Read every value below as a machine-learned estimate of what the stated method would give, not as a calculation or measurement. Some random noise has been added.

The estimated r2SCAN interface segregation energy for the Al interstitial placed at the Hf5Si3 (Mn5Si3 type)-on-Ge(110) interface (remark: an idealized interface) is -2.8 eV.
The estimated r2SCAN+rVV10 data give the relaxed separation energy per unit area for the Ta(110)/fluorite-type CaF2(111) boundary decorated with 3.1e14 atoms/cm² of B (remark: this method failed a lab check: a work of adhesion's change between two substrates) as 0.71 J/m².
Next is a complex of one vacancy and three Zn and one P on adjoining lattice sites in Si (Fd-3m), where estimated HSE06 puts the full dissociation energy (cost of separating the cluster into a vacancy and individual dopants, all neutral) at about 7.1 eV.
The table lists the estimated HSE06 total association energy (energy released when the vacancy and all dopants come together, all species neutral) for a dopant-vacancy complex of composition SeZn3V in Si as 8.2 eV.
Evaluating the impurity-modified work of separation for an interface holding 5.9e14 atoms/cm² of H between Sr(111) and TaN-ended Ta2N(-12-11) (ε-Fe2N structure) (remark: not checked against measurements) with estimated r2SCAN gives 1.6 J/m².
Result for substitutional As on the Si site placed at the MoN-on-Si(110) interface (remark: an idealized interface), estimated r2SCAN level, dopant segregation energy (positive if the dopant prefers the semiconductor interior to every interface site): -0.69 eV.
At the estimated r2SCAN level, the solute segregation energy (energy with the dopant at its preferred interface site less that with it in the semiconductor) for the Co interstitial at the interface of SiGe(001) with an overlayer of amorphous Al0.6Hf0.4O1.7 (remark: an idealized interface; a learned potential made the glass) is -0.99 eV.
